Estimates for ideal, clean interfaces

hexagonal Zr(0001)/orthorhombic CoAsS(010) by ML-predicted r2SCAN+rVV10 (remark: this method failed a lab check: work of separation) → W_sep 3.5 J/m^2
hexagonal La(0001)/cubic AlP(111)B by ML-predicted r2SCAN+rVV10 (remark: this method failed a lab check: work of separation) → W_sep 2.4 J/m^2
rhombohedral Sb₂Te₂Se(0001)/rhombohedral MgPdF₆(0001) by ML-predicted r2SCAN+rVV10 → W_sep 0.6 J/m^2
tetragonal MoO₂(001)/ferroelectric orthorhombic HfO₂(100) by ML-predicted r2SCAN+rVV10 (remark: this method failed a lab check: work of separation) → W_sep 3.3 J/m^2
marcasite-type NiSb₂(110)/hexagonal Zr₅Ge₃(101̄0) by ML-predicted r2SCAN+rVV10 → W_sep 3.1 J/m^2
cubic CdS(110)/orthorhombic YCuS₂(100) by ML-predicted r2SCAN+rVV10 → W_sep 0.4 J/m^2
P-62m Pt2Ge(10-10) on P4/mbm Nb3Si2(100) by ML-predicted r2SCAN+rVV10 → W_sep 4.8 J/m^2
Pt(001) deposited on CoSi(001) by ML-predicted r2SCAN+rVV10 (remark: this method has passed no lab check, and failed one on pairs that react) → W_sep 4.2 J/m^2
Fm-3m Co2MnAl(110) on Im-3m Fe(110) by ML-predicted r2SCAN+rVV10 → W_sep 5.3 J/m^2
L12 TmIn₃(111)/monoclinic As₂S₃(010) by ML-predicted r2SCAN+rVV10 (remark: this method failed a lab check: work of separation) → W_sep 0.8 J/m^2
L12 NbRh₃(100)/tetragonal BaWO₄(001) by ML-predicted r2SCAN+rVV10 (remark: this method failed a lab check: work of separation) → W_sep 1.7 J/m^2
monoclinic MoO₂(010)/face-centered cubic Al(111) by ML-predicted r2SCAN+rVV10 → W_sep 2.6 J/m^2